Machine-learning estimates for known or invented materials (not calculations):

Calculations on LiTi2Cr2AgTe4Se4 (space group P-3m1) with ML-r2SCAN yield a bulk modulus of 41.7 GPa. Calculations on SrNi2Bi4 (space group I4/mmm, no. 139) with ML-r2SCAN yield a bulk modulus of 60 GPa. Calculations on VRhPt14 (space group P4/mmm, no. 123) with ML-r2SCAN yield a bulk modulus of 268 GPa. With ML-r2SCAN, we obtain for Zn14Ga8CoNi5 (space group Pbam, no. 55) a bulk modulus of 115 GPa. Calculations on Y3AsS2 (space group P-3m1, no. 164) with ML-r2SCAN yield a bulk modulus of 92 GPa. With ML-r2SCAN, we obtain for Fe5IrRu6 (space group Cmmm, no. 65) a bulk modulus of 246 GPa. With ML-r2SCAN, we obtain for CaRu2Ga3 (space group Cmcm, no. 63) a bulk modulus of 110 GPa. With ML-r2SCAN, we obtain for Zr9CoPd9Pb8Au (space group P31m, no. 157) a bulk modulus of 124 GPa. With ML-r2SCAN, we obtain for CdZnOS (space group Pmn21, no. 31) a bulk modulus of 91 GPa. With ML-r²SCAN+rVV10, we obtain for Na2SnPbCl3Br3 (space group R3m, no. 160) a bulk modulus of 18.2 GPa. Calculations on Sn3W4S11 (space group P-3, no. 147) with ML-r²SCAN+rVV10 yield a bulk modulus of 39.5 GPa. Calculations on Sr7ThIn16Pt16 (space group Pmmm, no. 47) with ML-r2SCAN yield a bulk modulus of 92 GPa. Calculations on Al2Fe4MoWO12 (space group P321, no. 150) with ML-r²SCAN+U yield a bulk modulus of 200 GPa. With ML-r²SCAN+rVV10, we obtain for YPt2Ge (space group P63/mmc) a bulk modulus of 154 GPa. Calculations on CsRbLiTlF6 (space group P21212) with ML-r2SCAN yield a bulk modulus of 33.8 GPa. With ML-r2SCAN, we obtain for Ti7H (space group I4/mmm) a bulk modulus of 113 GPa. With ML-r²SCAN+rVV10, we obtain for Ba3AlO3NHF (space group Pnma, no. 62) a bulk modulus of 76 GPa. With ML-r2SCAN, we obtain for Mn8Fe15B6 (space group Fm-3m, no. 225) a bulk modulus of 162 GPa. With ML-r2SCAN, we obtain for TaCo2B4 (space group Immm, no. 71) a bulk modulus of 315 GPa. Calculations on PdOsS3 (space group P-1) with ML-r²SCAN+rVV10 yield a bulk modulus of 101 GPa. With ML-r²SCAN+U, we obtain for Ba16Pd7CrO28 (space group P1, no. 1) a bulk modulus of 88 GPa. With ML-r²SCAN+rVV10, we obtain for CoCu5B2Te7Se (space group P1, no. 1) a bulk modulus of 68 GPa. With ML-r2SCAN, we obtain for Y2Sc4Ti15Nb3N24 (space group P63/mmc, no. 194) a bulk modulus of 264 GPa. Calculations on Ga3AsTe3 (space group R3m) with ML-r²SCAN+rVV10 yield a bulk modulus of 45.2 GPa.